{"formula": "GaCu₄Pd₅", "sg": "P4/mmm, #123", "xc": "ML-DFT (r2SCAN)", "rms Fermi velocity [×10⁵ m/s]": 7.36}